Ba2P2O7 (Amm2); ML-r2SCAN meta-GGA; shear modulus G 23.9 GPa